Estimates from a network trained on simulations (not calculations)

With ML-DFT (r2SCAN), we obtain for orthorhombic MgNa$_2$Cl$_4$ (Pbam, #55) a cohesive energy of 3.38 eV/atom.

Calculations on Ti5Nb2O14 (Cmmm) with ML-r²SCAN+U yield a universal anisotropy index of 0.88.

With ML-DFT (r2SCAN), we obtain for hexagonal Rh$_6$PtMo (P-6m2, #187) a reflectance (450 nm) of 72.6 %.

Calculations on Rb2Tl4S7 (P-31m) with ML-r²SCAN+rVV10 yield a net magnetic moment of 0.000 μB per atom.